Estimated by a model fitted to DFT

## BeTe(110) on Si(100)
ML-estimated r²SCAN+rVV10 results
work of separation: 1.32 J/m2

## Na4OI2(001) on SnO2(110)
ML-estimated r²SCAN+rVV10 results
work of separation: 0.51 J/m2

## MgCu2(111) on cubic ZrO2(111)
ML-estimated r²SCAN+rVV10 results
remark: this method failed a lab check: work of separation
work of separation: 1.05 J/m2

## ZnSb2O6(100) on Rb2HgO2(001)
ML-estimated r²SCAN+rVV10 results
work of separation: 0.44 J/m2

## Mg(0001) on GdScO3(110)
ML-estimated r²SCAN+rVV10 results
remark: this method failed a lab check: work of separation
work of separation: 1.06 J/m2

## Ti(10-11) on FeB(210)
ML-estimated r²SCAN+rVV10 results
work of separation: 4.39 J/m2

## CuS(0001) on AuZn(100)
ML-estimated r²SCAN+rVV10 results
work of separation: 1.9 J/m2

## BaZnO2(10-10) on YPO4(110)
ML-estimated r²SCAN+rVV10 results
work of separation: 1.09 J/m2